Estimates, from a fitted model

# ML-estimated elastic constant c11 [gigapascals]; ML-estimated Debye temperature θ_D [K]; ML-estimated thermal conductivity [W/(cm K)]; ML-estimated energy of formation [eV atom⁻¹]
cesium silver bismuth fluoride Cs₂AgBiF₆: 73 201 0.0057 -2.38
Eu0.06Tm0.94: 70 176 0.084 -0.05
F₃Rh₂Se₃Tm: 136 253 0.0212 -1.81
aluminum scandium nitride Al₀.₉₃Sc₀.₀₇N: 345 896 0.159 -1.66
Nb-Al compound Nb₃.₂Al₀.₈: 246 298 0.120 -0.16
thulium bismuth oxide Tm₁.₈₈Bi₀.₁₂O₃: 236 382 0.0410 -3.75
F₂: 6.3 157 0.0233 -0.22
copper tungsten oxide CuWO₂: 264 315 0.064 -1.31
DyRh2Fe2C: 246 316 0.071 -0.43
indium aluminum nitride In₀.₉₄Al₀.₀₆N (P6₃mc): 224 397 0.346 -0.16
Cr₂O₈Si: 113 385 0.0476 -1.89
Tb3Co29Ge4B10: 302 452 0.074 -0.35
Ti-V compound Ti₀.₇₅V₀.₂₅: 139 284 0.142 -0.01
Fe0.105Cu0.895 (Fm-3m): 175 333 0.73 0.06
Al₀.₉₂NSc₀.₀₈: 342 889 0.137 -1.66
CCd₂Cl₆Y₂: 49.7 190 0.0081 -1.70
Br₂₇Cs₁₀Er₆I: 29.0 127 0.00416 -2.19
tin calcium sulfide Sn₀.₆₂Ca₀.₃₈S: 78 271 0.0116 -1.21
vanadium nitride V₀.₁N₀.₉: 25.8 248 0.0300 0.51
CoFS: 157 380 0.051 -1.31
titanium silver fluoride TiAg₂F₆: 66 196 0.0078 -2.47
cesium lithium bismuth chloride Cs₂LiBiCl₆: 33.6 170 0.00393 -1.77
NaPbCl3: 31.2 165 0.0051 -1.55
Ca-Gd-Pb compound Ca₆GdPb₃: 67 209 0.0095 -0.67
As₄Sb₁₂Sr: 85 209 0.0088 -0.15
Y-Tb compound Y₀.₀₅Tb₀.₉₅ (P6₃/mmc): 68 174 0.072 -0.07
Fe0.1Si0.9: 234 636 0.112 -0.10
Pd-Ru compound PdRu (Fm3̄m): 359 402 0.85 0.08
Pb0.5Sn0.5: 55 133 0.299 -0.04
HoMg4Sb12: 80 223 0.072 -0.33
Ce21Co8Bi7C12: 125 221 0.0161 -0.61
V0.9118Al0.0282O: 326 615 0.098 -2.31